Estimated by a model fitted to DFT

monoclinic zirconia in P2₁/c, complex formed by Zr-site Ca and Zr-site W (Ca_Zr–W_Zr)
functional: ML-HSE
remark: shallow levels aren't counted
transition level above valence band (+2/0): 0.88 eV

aluminum nitride, Sb diffusing interstitially, 1+ charge state
functional: estimated r²SCAN
migration barrier: 1.55 eV

BN in F-43m, Mo on B's site next to Ni on B's site
functional: ML-predicted HSE
binding energy (positive if they attract) (Mo_B(0) + Ni_B(-2) → Mo_B–Ni_B(-2)): 1.52 eV

silicon, complex formed by a substitutional H atom and interstitial Fe (H_Si–Feᵢ)
functional: estimated HSE
binding energy (positive if they attract) (Fermi level at the conduction band's bottom): 1.11 eV

gallium antimonide, complex formed by interstitial Co and interstitial F (Coᵢ–Fᵢ)
functional: surrogate HSE
binding energy (positive if they attract) (Fermi level at the valence band's top): 0.28 eV

zinc-blende GaAs in F-43m, Hf on Ga's site next to Si on As's site
functional: estimated HSE
binding energy (positive if they attract) (between neutral defects): 1.76 eV

germanium, complex formed by a substitutional C atom and a substitutional F atom (C_Ge–F_Ge)
functional: ML-estimated HSE
binding energy (positive if they attract) (C_Ge(0) + F_Ge(-1) → C_Ge–F_Ge(-1)): 0.9 eV

carbon in Fd3̄m, complex formed by a substitutional Ag atom and a substitutional Al atom (Ag_C–Al_C)
functional: surrogate HSE
binding energy (positive if they attract) (Ag_C(0) + Al_C(-1) → Ag_C–Al_C(-1)): 3.33 eV

orthorhombic disilicon dinitride oxide in Cmc2₁, Cr diffusing interstitially, 3+ charge state
functional: ML-predicted r²SCAN
migration barrier: 0.72 eV

zinc oxide, complex formed by Zn-site Cu and Zn-site Nb (Cu_Zn–Nb_Zn)
functional: surrogate HSE
remark: shallow levels aren't counted
transition level above valence band (+1/0): 2.44 eV

bulk 2H-molybdenum disulfide in P6₃/mmc, P diffusing interstitially, 1- charge state
functional: ML-estimated r²SCAN
migration barrier: 0.98 eV

gallium phosphide, Ga-vacancy-assisted migration of Ga-site Ta, 1- charge state
functional: ML-HSE
migration barrier: 2.23 eV

monoclinic gallium oxide, complex formed by O-site N and Ga-site Sc (N_O–Sc_Ga)
functional: estimated HSE
binding energy (positive if they attract) (N_O(0) + Sc_Ga(0) → N_O–Sc_Ga(0)): -0.35 eV

alpha-quartz germanium dioxide, complex formed by O-site Se and interstitial F (Se_O–Fᵢ)
functional: estimated HSE
binding energy (positive if they attract) (Se_O(+1) + F_i(0) → Se_O–F_i(+1)): 2.53 eV

IGZO in P2/m, complex formed by Ga-site Ba and Zn-site La (Ba_Ga–La_Zn), alloy with ordered site occupancy
functional: ML-estimated HSE
binding energy (positive if they attract) (Fermi level at the valence band's top): 0.01 eV

monoclinic HfO2 in P21/c, As on Hf's site next to interstitial F
functional: ML-HSE
binding energy (positive if they attract) (As_Hf(+1) + F_i(0) → As_Hf–F_i(+1)): 0.3 eV